Surrogate-model predictions

NiB(010) (Cmcm)/Ni₃Se₂(101̄1) (R32) stack | ML-predicted r²SCAN+rVV10 | interface separation energy: 1.89 J/m2
P-3m1 SrMg2Sb2(0001) on P63mc CdS(10-10) | ML-predicted r²SCAN+rVV10 | interface separation energy: 0.79 J/m2
Pmmn Cu3Sn(100) on P63/mmc Re(0001) | ML-predicted r²SCAN+rVV10 | interface separation energy: 4.05 J/m2
P213 RuGe(100) on I4/mmm CaO2(001) | ML-predicted r²SCAN+rVV10 | interface separation energy: 3.21 J/m2
F-43m HoNiSb(110) on Fm-3m Rb2Te(110) | ML-predicted r²SCAN+rVV10 | interface separation energy: 0.84 J/m2
Fd-3m YNi2(110) on Ia-3 In2O3(110) | ML-predicted r²SCAN+rVV10 (remark: this method failed a lab check: work of separation) | interface separation energy: 3.24 J/m2
Pnma PtSi(100) on R-3m Ti5Al2C3(0001) | ML-predicted r²SCAN+rVV10 | interface separation energy: 4.39 J/m2
Pnma Ir2Si(010) on P2/c ScNbO4(110) | ML-predicted r²SCAN+rVV10 (remark: this method failed a lab check: work of separation) | interface separation energy: 1.19 J/m2